Estimates, from a fitted model

# ML-estimated elastic constant C44 [GPa]; ML-estimated characteristic Debye temperature [K]; ML-estimated melting point [K]; ML-estimated room-temperature thermal conductivity [W/mK]
LuRe2 | 81, 250, 2890, 14.7
Sc0.4Ta0.6 | 37.3, 220, 1985, 20.1
CaPb(GaO3)2 | 56, 400, 1645, 3.83
Si3MoW7S28 | 10.7, 210, 961, 3.60
VBi2 | 17.4, 150, 955, 5.5
Zr2PdF12 | 28.1, 290, 792, 1.91
Bi2P3N7 | 83, 440, 1307, 5.7
MgSi2 | 30.8, 460, 1116, 15.0
Hf0.2Ti0.8 | 44.9, 300, 1769, 16.8
Ge7Mo3 | 136, 510, 1692, 8.6
RbBaF3 | 14.0, 240, 1299, 1.89
Bi2Pb2O7 | 59, 300, 1281, 1.70
Y2C2.0528Cd0.5132 | 42.7, 390, 1873, 11.1
NbSb | 82, 340, 1944, 9.7
Al0.8Co6.1304Ir0.1896W0.88 | 161, 460, 1567, 20.6
Pr0.02Nd0.98 | 15.9, 160, 1237, 10.4